Estimated by a model fitted to DFT

Formula, Space group, Case, Theory, Remark, Result
bulk 2H-MoS2, -, substitutional Ge on the Mo site directly beside Nb occupying one Mo site, estimated HSE06, shallow levels aren't counted, transition level above valence band (-1/-2) 0.66 eV
Si2N2O, Cmc21, "fluorine atom occupying an oxygen site paired with an extra, interstitial chromium atom", estimated HSE06, shallow levels aren't counted, (+2/+1) level measured from the valence band maximum 2.08 eV
monoclinic ZrO2, -, complex of a F_O substitution and In substituting for Zr, ML-estimated HSE06, shallow levels aren't counted, thermodynamic charge transition level (+1/0) from the valence band 0.34 eV
HfO2, Pca21, "Hf on O's site next to interstitial vanadium (V, which isn't a vacancy)", ML-hybrid DFT (HSE06), shallow levels aren't counted, transition level above valence band (+5/+3) 2.93 eV
3C-SiC, -, nearest-neighbour pair of In at a site normally held by Si and Ga substituting for C, ML-predicted HSE06, shallow levels aren't counted, location of ε(+2/+1) above the valence band edge 0.15 eV
α-Al2O3, -, iron on the aluminum site paired with lithium on the aluminum site, estimated HSE06, shallow levels aren't counted, -2/-3 level relative to the VBM 5.35 eV
β-Ga2O3, -, one K atom in an interstitial position and Ca at a site normally held by Ga side by side, estimated HSE06, shallow levels aren't counted, ε(+1/0) referenced to the valence band edge 0.5 eV
zinc-blende ZnTe, -, complex of an As_Zn substitution and Ca substituting for Zn, estimated HSE06, shallow levels aren't counted, transition level above valence band (+1/0) 1.1 eV
bixbyite In2O3, -, nearest-neighbour configuration of one S atom in place of a host O atom and interstitial Ni, ML-estimated HSE06, shallow levels aren't counted, ε(+6/+4) above the valence band maximum 0.27 eV
beta-Si3N4, -, Zn on Si's site next to interstitial Fe, ML-HSE06, shallow levels aren't counted, (+1/0) level measured from the valence band maximum 0.78 eV
rhombohedral LaAlO3, R-3c, nearest-neighbor pair of Sc in place of one Al atom and substitutional Ba on the Al sublattice, ML-estimated HSE06, shallow levels aren't counted, transition level above valence band (0/-1) 1.25 eV
HfZrO4, Pc, "lanthanum substituting for zirconium beside indium on the zirconium site, an ordered alloy", surrogate HSE06, shallow levels aren't counted, transition level above valence band (+1/0) 0.56 eV
zinc-blende SiGe, F-43m, "Al on Ge's site next to a vacancy of Si, an ordered alloy", surrogate HSE06, shallow levels aren't counted, +1/0 level relative to the VBM 0.1 eV
bulk 2H-WSe2, -, B replacing a W atom paired with a Sn atom occupying a W site, ML-predicted HSE06, shallow levels aren't counted, transition level above valence band (0/-1) 0.25 eV
InGaZnO4, P2/m, "Ta occupying one Ga site and the Fe_i defect side by side, an ordered alloy", ML-predicted HSE06, shallow levels aren't counted, ε(+3/+2) referenced to the valence band edge 1.97 eV
hexagonal La2O3, P-3m1, first-neighbour pair formed by Hf on the La sublattice and Ca at a site normally held by La, ML-predicted HSE06, shallow levels aren't counted, location of ε(0/-2) above the valence band edge 4.96 eV